# Machine-learning estimates for possibly hypothetical materials (not first-principles results)

Within ML-r²SCAN+rVV10, BaSeS2 (P-421m) (at 300 K) is found to have a lattice thermal conductivity κ_pure of isotopically pure material of 1.97 W/mK.
Within ML-DFT-r2SCAN, Li2Y3AgMo6O24 (P-1) is found to have a κ_L (avg., isotopically pure, 300 K, r2SCAN-BTE) of 1.11 W/mK.
LaYScAlO6 (P4_2/n) (temperature: 300) was studied in ML-DFT-r2SCAN, where its κ_L (avg., isotopically pure, 300 K, r2SCAN-BTE) equals 4.3 W/mK.
Mn5CrO8 (C2/m) (at 300 K) was studied in ML-r²SCAN+U, where its lattice thermal conductivity κ_pure of isotopically pure material equals 14.0 W/mK.
Sr2Ca2AtSeBr5 (P-1) was studied in ML-r²SCAN+rVV10, where its κ_L (avg., isotopically pure, 300 K, r2SCAN-BTE) equals 0.73 W/mK.
Within ML-DFT-r2SCAN, La2BiZr2O3NTe (Pm) (temperature: 300) is found to have a κ_L (avg., isotopically pure, 300 K, r2SCAN-BTE) of 5.2 W/mK.
Ca3H4O (Cmcm) was studied in ML-r²SCAN+rVV10, where its κ_L (avg., isotopically pure, 300 K, r2SCAN-BTE) equals 10.2 W/mK.
Cs5Nd5Zn2Cd3Te15 (R3m) (temperature: 300) was studied in ML-r²SCAN+rVV10, where its κ_L (avg., isotopically pure, 300 K, r2SCAN-BTE) equals 0.59 W/mK.
Within ML-DFT-r2SCAN, Al2GeO4 (Ama2) (temp. 300 K) is found to have a lattice thermal conductivity κ_pure of isotopically pure material of 10.8 W/mK.
Within ML-r²SCAN+rVV10, KNa2Dy2TlIn2Se8 (P21) (temperature: 300) is found to have a κ_L (avg., isotopically pure, 300 K, r2SCAN-BTE) of 0.54 W/mK.
nickel nitrate (P3_221) (temp. 300 K) was studied in ML-r²SCAN+U, where its lattice thermal conductivity κ_pure of isotopically pure material equals 1.76 W/mK.
LiInS2 (I-42d) was studied in ML-r²SCAN+rVV10, where its κ_L (avg., isotopically pure, 300 K, r2SCAN-BTE) equals 9.1 W/mK.
CuGaSiSe4 (I-4) was studied in ML-r²SCAN+rVV10, where its κ_L (avg., isotopically pure, 300 K, r2SCAN-BTE) equals 7.3 W/mK.
Within ML-DFT-r2SCAN, Sr5Ca5Pa2N10 (C2/m) (at 300 K) is found to have a lattice thermal conductivity κ_pure of isotopically pure material of 2.74 W/mK.
MgMnF6 (P-31c) (at 300 K) was studied in ML-r²SCAN+U, where its lattice thermal conductivity κ_pure of isotopically pure material equals 7.4 W/mK.
Within ML-DFT-r2SCAN, SrCa2Se3 (P-3m1) (temp. 300 K) is found to have a lattice thermal conductivity κ_pure of isotopically pure material of 9.0 W/mK.
Within ML-DFT-r2SCAN, LaZrGaO5 (Pnnm) is found to have a κ_L (avg., isotopically pure, 300 K, r2SCAN-BTE) of 3.8 W/mK.
Within ML-r²SCAN+rVV10, BaSrCaAs2 (Cmc2_1) (temp. 300 K) is found to have a lattice thermal conductivity κ_pure of isotopically pure material of 1.44 W/mK.
Within ML-DFT-r2SCAN, Y2CuHfO6 (P21/c) (at 300 K) is found to have a lattice thermal conductivity κ_pure of isotopically pure material of 3.21 W/mK.
Within ML-r²SCAN+rVV10, Cu8MoW3O16 (I4/mmm) (temp. 300 K) is found to have a lattice thermal conductivity κ_pure of isotopically pure material of 0.89 W/mK.
Within ML-r²SCAN+rVV10, Ag12As2P4Se27 (P-6) is found to have a κ_L (avg., isotopically pure, 300 K, r2SCAN-BTE) of 0.293 W/mK.
Within ML-DFT-r2SCAN, In2Po7TeRuO21 (I-42m) is found to have a κ_L (avg., isotopically pure, 300 K, r2SCAN-BTE) of 1.43 W/mK.
Rb3TaSe4 (Pnma) (temp. 300 K) was studied in ML-r²SCAN+rVV10, where its lattice thermal conductivity κ_pure of isotopically pure material equals 0.294 W/mK.
sodium tetratitanate (C2/m) (temp. 300 K) was studied in ML-DFT-r2SCAN, where its lattice thermal conductivity κ_pure of isotopically pure material equals 2.21 W/mK.